Surrogate-model predictions

surrogate r²SCAN+rVV10 predicts that tetragonal Sn(100)/hexagonal Cr$_{2}$AlC(0001) has a separation work of 3.15 J/m2.
surrogate r²SCAN+rVV10 gives marcasite-type OsSb$_{2}$(010)/monoclinic Cu$_{2}$GeS$_{3}$(010) a separation work of 1.31 J/m2.
surrogate r²SCAN+rVV10 predicts that D022 NbGa$_{3}$(112)/rock-salt InTe(111) has a separation work of 1.36 J/m2.
surrogate r²SCAN+rVV10 predicts that I4/mmm HfH2(101) on Im-3m Mo(111) has a separation work of 3 J/m2.
surrogate r²SCAN+rVV10 gives tetragonal CoPt(001)/B2 VTc(110) a separation work of 5.04 J/m2.
surrogate r²SCAN+rVV10 predicts that Mg(0001) on TiSi$_{2}$(010) (C54 type) (remark: this method has passed no lab check, and failed one on pairs that react) has an ideal work of separation (W$_{sep}$) of 1.74 J/m2.
surrogate r²SCAN+rVV10 predicts that orthorhombic CrB(010)/cubic Laves phase ScNi$_{2}$(111) has a separation work of 4.98 J/m2.
surrogate r²SCAN+rVV10 predicts that P4mm BaTiO3(110) on F-43m TbNiSb(110) has a separation work of 1.51 J/m2.
surrogate r²SCAN+rVV10 predicts that monoclinic Ta$_{6}$S(10-1)/hexagonal Ti$_{2}$GaC(0001) has a separation work of 4.02 J/m2.
surrogate r²SCAN+rVV10 predicts that orthorhombic SrBi$_{2}$Ta$_{2}$O$_{9}$(100)/orthorhombic BaCO$_{3}$(101) has a separation work of 0.87 J/m2.
surrogate r²SCAN+rVV10 gives α-Pt$_{2}$Si(100)/orthorhombic SrSn(001) a separation work of 1.98 J/m2.
surrogate r²SCAN+rVV10 predicts that cubic ScPt$_{3}$(111)/α-Al(100) has a separation work of 3.92 J/m2.
surrogate r²SCAN+rVV10 predicts that cubic PbS(100)/monoclinic As$_{2}$Se$_{3}$(010) has a separation work of 0.33 J/m2.
surrogate r²SCAN+rVV10 predicts that tetragonal CsN$_{3}$(110)/rhombohedral TlBiTe$_{2}$(0001) has a separation work of 0.19 J/m2.
surrogate r²SCAN+rVV10 predicts that orthorhombic PbCl$_{2}$(001)/SiC(110) (F-43m) has a separation work of 0.88 J/m2.
surrogate r²SCAN+rVV10 predicts that TiSi$_{2}$(001) (Fddd)/orthorhombic RuGa$_{2}$(001) (remark: this method failed a lab check: work of separation) has a separation work of 4.02 J/m2.
surrogate r²SCAN+rVV10 gives Pm-3m ScPd3(110) on Cmm2 V2MoO8(010) (remark: this method failed a lab check: work of separation) a separation work of 3.02 J/m2.
surrogate r²SCAN+rVV10 gives Cmc21 Bi2SiO5(100) on F-43m BeSe(110) a separation work of 1.3 J/m2.
surrogate r²SCAN+rVV10 gives cubic TiW(110) [bcc (110)]/scheelite-type ZrGeO$_{4}$(112) (remark: this method failed a lab check: work of separation) a separation work of 3.37 J/m2.
surrogate r²SCAN+rVV10 predicts that tetragonal AgGaSe$_{2}$(101)/rhombohedral CuGaO$_{2}$(01-12) has a separation work of 0.86 J/m2.
surrogate r²SCAN+rVV10 gives hexagonal HfB$_{2}$(0001)/tetragonal MoSi$_{2}$(001) a separation work of 4.8 J/m2.
surrogate r²SCAN+rVV10 gives Cmcm TaB(111) on P42/mnm SnO2(110) (remark: this method failed a lab check: work of separation) a separation work of 2.35 J/m2.
surrogate r²SCAN+rVV10 predicts that cubic NiAl(110)/orthorhombic SrCaGe(001) (remark: this method failed a lab check: work of separation) has a separation work of 1.46 J/m2.
surrogate r²SCAN+rVV10 predicts that cubic YSe(100)/cubic NaCl(100) (remark: this method failed a lab check: work of separation) has a separation work of 0.61 J/m2.